a-SrPSiOxNy (Sr:P:Si = 66:18:16, O:N = 83:17) was studied in ML-r2SCAN+rVV10 (remark: a learned potential made the glass), where its elastic modulus equals 62 GPa.
a-W₀.₆Bi₀.₂₂Ti₀.₁₈O₂.₄₉ was studied in ML-r2SCAN+rVV10 (remark: a learned potential made the glass), where its elastic modulus equals 43.4 GPa.
Within ML-r2SCAN+rVV10, a-Si–C–H (5 at.% Si, 69 at.% C and 26 at.% H, 2.163 g/cm3) (remark: a learned potential made the glass) is found to have an elastic modulus of 193 GPa.
amorphous Mg17Sb9Se74 was studied in ML-r2SCAN+rVV10 (remark: a learned potential made the glass), where its elastic modulus equals 21.7 GPa.
Within ML-r2SCAN+rVV10, amorphous Si47N22Zr21B10 oxynitride with 14% N (remark: a learned potential made the glass) is found to have an elastic modulus of 89 GPa.
a-As₀.₄Sb₀.₂₇Se₀.₃₃ was studied in ML-r2SCAN+rVV10 (remark: a learned potential made the glass), where its elastic modulus equals 22.7 GPa.
Within ML-r2SCAN+rVV10, a-Mg₀.₃₉In₀.₃Sn₀.₂₆W₀.₀₅O₁.₅₁ (remark: a learned potential made the glass) is found to have an elastic modulus of 118 GPa.
a-Zn₀.₅₅Al₀.₄Zr₀.₀₅O₁.₂₅ was studied in ML-r2SCAN+rVV10 (remark: a learned potential made the glass), where its elastic modulus equals 109 GPa.
a-Zr₀.₃₉Ca₀.₃₄Ta₀.₂₇O₁.₇₉₅ was studied in ML-r2SCAN+rVV10 (remark: a learned potential made the glass), where its elastic modulus equals 101 GPa.
Within ML-r2SCAN, Co₀.₃₇Fe₀.₃₃B₀.₃ metallic glass (remark: a learned potential made the glass; the modulus is about 15% above a fully relaxed glass's) is found to have an elastic modulus of 204 GPa.
Within ML-r2SCAN+rVV10, a-Al₀.₇₉H₀.₂₁ (2.139 g/cm3) (remark: a learned potential made the glass) is found to have an elastic modulus of 89 GPa.
Within ML-r2SCAN+rVV10, amorphous Ti82Zn9Na5Al4 oxide (remark: a learned potential made the glass) is found to have an elastic modulus of 118 GPa.